Surrogate-model predictions

At the ML-HSE06 level, an extra Co atom between lattice sites with Sn at a site normally held by Ge as its nearest neighbour in α-Ge shows a binding energy when E_F lies at the valence band's top of -0.02 eV. According to ML-HSE06, an interstitial Cu atom immediately neighbouring an interstitial Hf atom in monoclinic HfO2 has an energy gain upon Cu_i(+1) + Hf_i(+4) → Cu_i–Hf_i(+5) of -0.3 eV. At the ML-HSE06 level, a nearest-neighbor pair of Sr on the Mg site and Li on the Mg site in MgO in Fm-3m shows a complex binding energy, Li_Mg(0) + Sr_Mg(+1) → Li_Mg–Sr_Mg(+1) of 0.89 eV. At the ML-HSE06 level, the V_Al-Co_i pair in cubic AlAs shows a binding energy associated with v_Al(0) + Co_i(+1) → v_Al–Co_i(+1) of 0.66 eV. At the ML-predicted HSE06 level, an extra Cr atom between lattice sites in the first coordination shell of one Zn atom in place of a host Si atom in low quartz (SiO2) shows a binding energy of the complex formed via Zn_Si(-2) + Cr_i(0) → Zn_Si–Cr_i(-2) of 0.76 eV. According to ML-HSE06, Na on Cu's site next to P on O's site in cuprite (Cu2O) has a binding energy at E_F = the conduction band's bottom of -0.36 eV. According to ML-predicted HSE06, B on N's site next to interstitial Cl in hexagonal BN has a binding energy with the Fermi level at the conduction band's bottom of 0.44 eV. According to surrogate HSE06, the La_Ga-O_i pair in wurtzite GaN has a pair binding energy (La_Ga(+1) + O_i(+1) → La_Ga–O_i(+2)) of 0.52 eV. At the estimated HSE06 level, the N_O-Be_i pair in sapphire (Al2O3) shows a pair binding energy at total charge +2 of 0.3 eV. According to ML-predicted HSE06, the first-neighbour pair formed by the Co_i defect and Mg on the Si sublattice in 4H-SiC has a binding energy in the neutral charge state of 3.98 eV. At the estimated HSE06 level, boron in place of one gallium atom next to iron in place of one gallium atom in beta-Ga2O3 in C2/m shows a defect-pair binding energy for B_Ga(0) + Fe_Ga(+1) → B_Ga–Fe_Ga(+1) of 0.24 eV. According to estimated HSE06, Al on Ga's site next to Ga on Zn's site in InGaZnO4 in P2/m (an ordered alloy) has a binding energy (positive if they attract) (Al_Ga(0) + Ga_Zn(+1) → Al_Ga–Ga_Zn(+1)) of 0.02 eV. At the ML-HSE06 level, Cl on O's site next to Nb on Zr's site in monoclinic ZrO2 shows a binding energy associated with Cl_O(+1) + Nb_Zr(0) → Cl_O–Nb_Zr(+1) of 0.29 eV. According to ML-HSE06, a single Ti atom replacing Zr paired with substitutional P on the O site at nearest-neighbour distance in HfZrO4 in Pc (an ordered alloy) has a complex binding energy with E_F at the conduction band's bottom of -0.04 eV. At the ML-predicted HSE06 level, a chlorine atom at an interstitial site beside substitutional indium on the silicon sublattice in diamond cubic Si in Fd-3m shows a charge-conserving binding energy for In_Si(-1) + Cl_i(+1) → In_Si–Cl_i(0) of 0.73 eV. According to ML-estimated HSE06, Mn on Al's site next to Zr on Al's site in wurtzite AlN has a binding energy (positive if they attract) (Mn_Al(-1) + Zr_Al(+1) → Mn_Al–Zr_Al(0)) of 0.76 eV. At the ML-predicted HSE06 level, interstitial Cr next to interstitial N in zinc-blende ZnSe shows a binding energy of the pair in charge state 0 of 1.16 eV. According to estimated HSE06, the 1NN complex of the Fe interstitial with Te occupying one O site in quartz-type GeO2 has a binding energy when E_F lies at mid-gap of 0.46 eV. According to estimated HSE06, a complex of an extra, interstitial hydrogen atom and a Li_i interstitial in wurtzite ZnO has a binding energy when E_F lies at mid-gap of -0.34 eV.